1. Al$_{2}$O$_{3}$ with an Al$_{3}$Ti overlayer: ML-r2SCAN meta-GGA (remark: a learned potential made the glass) work of separation with slabs frozen at the interface geometry 1.53 J/m^2
2. Ca$_{2}$Zn$_{2}$Sb$_{3}$ in C2/m, no. 12: ML-r2SCAN+rVV10 G-modulus 27.7 GPa